Properties predicted by machine learning for known or invented materials.

formula	space group	system	method	remark	result
Ba4CaSnTe6	P-1	-	ML-r2SCAN+rVV10	-	electron band mass 0.48 m_e
Zr<sub>2</sub>S	No. 194	-	ML-r²SCAN	-	α<sub>V</sub>/3 at 300 K 7.2 ×10⁻⁶ K⁻¹
Ga<sub>2</sub>Ca<sub>3</sub>La<sub>2</sub>	No. 217	-	ML-r²SCAN	-	unscreened plasma frequency 1.34 eV
beryllium oxide (10-10) [P6<sub>3</sub>mc] on Na<sub>2</sub>PtO<sub>2</sub>(001) [Immm]	-	-	ML-r2SCAN+rVV10 with HSE06 band edges	-	valence band offset of BeO with respect to Na<sub>2</sub>PtO<sub>2</sub> -3.45 eV
ZrPt3 on diamond(111)	-	-	ML-r²SCAN	-	interface energy 3.90 J/m2
MgPtTe (131) surface	No. 29	-	ML-r²SCAN	-	γ<sub>surf</sub> 0.68 J/m2
Bi<sub>2</sub>Ca<sub>4</sub>O	No. 139	Ge on the O site	ML-HSE06	further charges may be stable	(+1/0) thermodynamic transition level above the valence band edge 0.25 eV
MoZn<sub>3</sub>HfCa<sub>3</sub>O<sub>11</sub>	No. 160	-	ML-r²SCAN	-	electron band mass 2.8 m_e
SnSb<sub>2</sub>O<sub>6</sub>	No. 185	Ga on the Sb site, in the growth regime where the defect forms most readily	ML-r2SCAN with HSE06 band edges	further charges may be stable	midgap formation energy 1.85 eV
Ag<sub>4</sub>CaSr	No. 44	-	ML-r²SCAN	-	formation enthalpy -0.26 eV/atom
amorphous germanium aluminum tantalum oxide (Ge<sub>0.4</sub>Al<sub>0.34</sub>Ta<sub>0.26</sub>O<sub>1.96</sub>)	-	-	ML-r²SCAN	a learned potential made the glass	formation energy E<sub>f</sub> -2.66 eV/atom
arsenic triselenide (010) [P2<sub>1</sub>/c]/strontium titanate (100) [Pm-3m] junction	-	-	ML-r2SCAN+rVV10	this method failed a lab check	interface separation energy 0.42 J/m2